Approximate values from a learned model for known or invented materials (not simulated directly).

Crystal, Symmetry, System, Theory, Remark, Result
Mg3MnPd4, P4/mmm, "pair of Pd_Mn and Mn_Pd antisite defects, charge: 0", ML-DFT (r2SCAN), -, defect formation energy E_form of a closely spaced antisite pair 0.41 eV
Sr3ZnPtO6, R-3c, Zn_Sr, ML-hybrid DFT (HSE06), further charges may be stable, charge-state transition level (0/+) referenced to the VBM 0.39 eV
Si0.875Ge0.0625Sn0.0625/Ge heterojunction on a (110) Si0.75Ge0.25 substrate, -, -, ML-HSE06 + spin-orbit coupling, this method failed a lab check, valence band lineup (first layer measured from the second layer) -0.74 eV
"amorphous Y-C (26 at.% C, balance Y, 2.618 g/cm3)", -, -, ML-r2SCAN+rVV10, a learned potential made the glass, formation energy per atom -0.03 eV atom⁻¹
YIr2 contact to β-Ga2O3(-201), -, -, ML-r2SCAN with HSE06 band edges, this method failed a lab check, Schottky barrier height for electrons 0.01 eV
crystalline Tl3ZrN4 on amorphous Al2O3, -, -, ML-DFT (r2SCAN), a learned potential made the glass; this method failed a lab check, effective work function 4.06 eV
Al0.5Ga0.5As0.625Sb0.375/In0.1875Al0.125Ga0.6875As0.0625P0.9375 heterojunction on a (001) GaAs substrate, -, -, ML-HSE06 + spin-orbit coupling, this method failed a lab check, conduction band lineup (second layer measured from the first layer) -0.10 eV
SrGeAlMoN2 (010) surface, P21/m, -, ML-DFT (PBEsol), -, E_vac − EF 3.23 eV
"amorphous Ga-Te-Ge-Se (33 at.% Te, 22 at.% Ge and 11 at.% Se, balance Ga)", -, -, ML-r2SCAN+rVV10, a learned potential made the glass, E 41.9 GPa
ordered HgSe0.25S0.75, P21, -, ML-DFT (r2SCAN), -, valence-band hole effective mass 1.03 mₑ
AlN(10−10) covered by Ca(001), -, -, ML-r2SCAN+rVV10, this method failed a lab check, work of interfacial separation per unit area 1.58 J/m2
Mg4GaNi3Au8, P-62m, -, ML-DFT (r2SCAN), -, E_f -0.32 eV atom⁻¹